Estimated by a model fitted to DFT

Compound, Functional, Remark, Work of separation [J/m²]
TiSi2 (001) [Fddd]/SrIn2P2 (0001), surrogate r²SCAN+rVV10, this method failed a lab check: work of separation, 1.85
P4/mmm CuAu(001) on R3m InSe(0001), surrogate r²SCAN+rVV10, this method failed a lab check: work of separation, 0.99
NiSb2 (010)/Ir (111), surrogate r²SCAN+rVV10, -, 2.5
Sc5Ge3 (0001)/TiRe (111), surrogate r²SCAN+rVV10, -, 4.63
P21/c Sr2B2O5(101) on P-31m PbSb2O6(10-11), surrogate r²SCAN+rVV10, -, 1.05
LaSn3 (100)/CaHCl (001), surrogate r²SCAN+rVV10, this method failed a lab check: work of separation, 0.31
Ba (110)/FeB-type TiSi (110) stack, surrogate r²SCAN+rVV10, "this method has passed no lab check, and failed one on pairs that react", 1.64
HfTe3 (001)/TiIr3 (100), surrogate r²SCAN+rVV10, -, 2.35
Ce(111) on TaC(001) (rock salt structure), surrogate r²SCAN+rVV10, "this method has passed no lab check, and failed one on pairs that react", 2.76
Hf2S (0001)/Hf2Si (211), surrogate r²SCAN+rVV10, -, 3.67
TiSi2 (010) [Cmcm]/BaGeF6 (01-12), surrogate r²SCAN+rVV10, this method failed a lab check: work of separation, 1.1
RuSb2 (110)/SrZnO2 (001), surrogate r²SCAN+rVV10, -, 0.85